Estimates, from a fitted model

Columns: ML-estimated volume modulus [GPa]; ML-estimated atomic volume Ω [Å³]; ML-estimated Debye temperature [K]; ML-estimated thermal conductivity [W/(m K)]; ML-estimated rigidity [GPa]
NiSiO<sub>3</sub> is 141, 10.12, 660, 7.1, 79
Ga<sub>2</sub>Mo<sub>2</sub>N is 168, 13.82, 390, 15.8, 90
Ni<sub>2</sub>Ba is 60, 20.0, 180, 11.0, 19
Mg<sub>0.6</sub>Zn<sub>0.4</sub>O is 160, 9.63, 690, 6.8, 100
W<sub>4</sub>Ho<sub>2</sub>N<sub>6</sub>C is 275, 11.55, 450, 13.9, 140
SrCe2Ni2As4 is 73, 21.5, 250, 2.93, 38
Ti<sub>2</sub>TaHo<sub>2</sub>Tb<sub>3</sub>O<sub>14</sub> is 158, 12.51, 440, 1.23, 80
Ba0.7La0.3FeO2.833 is 141, 13.01, 450, 3.10, 73
Mg<sub>2</sub>Hf is 64, 22.1, 280, 24.1, 38
Ti2Nb is 123, 17.62, 230, 13.8, 25
PdMn<sub>5</sub> is 101, 14.17, 370, 13.9, 63
Y<sub>2</sub>B<sub>2</sub>Cl<sub>2</sub>O<sub>5</sub> is 88, 14.78, 410, 4.15, 37
NbYB<sub>4</sub> is 223, 10.48, 880, 58, 210
Al7Pd3 is 128, 15.87, 440, 47.8, 63
Al<sub>1.98</sub>Ca<sub>0.12</sub>Fe<sub>0.4465</sub>In<sub>0.0235</sub>Mn<sub>2.43</sub>O<sub>12</sub>Si<sub>3</sub> is 178, 9.83, 720, 4.12, 100
TeI<sub>7</sub>In is 10.6, 42.7, 110, 0.437, 6.0
IrNiO<sub>2</sub>Cl is 75, 13.93, 270, 7.9, 38
Fe<sub>1.77</sub>Mg<sub>0.23</sub>SiO<sub>4</sub> is 147, 10.74, 540, 2.95, 56
SiZn<sub>2</sub> is 77, 17.36, 410, 8.5, 51
Sn<sub>4</sub>LaSb<sub>12</sub> is 48.1, 29.3, 210, 6.1, 25
As<sub>3</sub>O<sub>0.8</sub>N<sub>3.2</sub> is 52, 15.58, 330, 7.5, 31
Pb<sub>3</sub>CuNb<sub>2</sub>Se<sub>9</sub> is 35.0, 25.4, 170, 0.61, 17
Tb<sub>6</sub>Br<sub>13</sub> (C2/c) is 22.5, 30.7, 160, 1.08, 12
Ru<sub>3</sub>Hg<sub>2</sub>S<sub>8</sub> is 97, 18.35, 260, 3.07, 38